Machine-learning estimates, not calculations

We ran ML-estimated r2SCAN+rVV10 on LuRh2 (100) on top of K (110) and found that its work of separation is 1.24 J/m². We ran ML-estimated r2SCAN+rVV10 on Fd-3m Bi2Ir2O7(110) on Pm-3m Ni3Ge(110) and found that its work of separation is 3.32 J/m². We ran ML-estimated r2SCAN+rVV10 on TaNi2 (110) on top of TaB (010) and found that its work of separation is 5.55 J/m². We ran ML-estimated r2SCAN+rVV10 on Pnma YF3(010) on Fm-3m CsH(100) and found that its work of separation is 0.28 J/m². We ran ML-estimated r2SCAN+rVV10 on TbVO4 (100) on top of Cu2ZnSiS4 (010) and found that its work of separation is 0.81 J/m². When CoSi2 (110) on top of rhombohedral Ga2O3 (01-12) is calculated with ML-estimated r2SCAN+rVV10 (remark: this method failed a lab check: work of separation), the work of separation is 1.83 J/m². When Co2MnAl (111) on top of trigonal La2O3 (0001) is calculated with ML-estimated r2SCAN+rVV10 (remark: this method failed a lab check: work of separation), the work of separation is 2.45 J/m². When P6/mmm ScB2(10-11) on Ccce AuSn4(010) is calculated with ML-estimated r2SCAN+rVV10, the work of separation is 1.79 J/m². When Si2N2O (110) on top of monoclinic HfZrO4 (001) [ferroelectric hafnia (100)] is calculated with ML-estimated r2SCAN+rVV10, the work of separation is 2.71 J/m². When Cu2ZnGeTe4 (001) on top of CaHCl (001) is calculated with ML-estimated r2SCAN+rVV10, the work of separation is 0.25 J/m². We ran ML-estimated r2SCAN+rVV10 on Pm-3m VTc(111) on Pm-3n W(111) and found that its work of separation is 7.03 J/m². When Ag3Sn (100) on top of TaSe3 (10-1) is calculated with ML-estimated r2SCAN+rVV10, the work of separation is 0.5 J/m².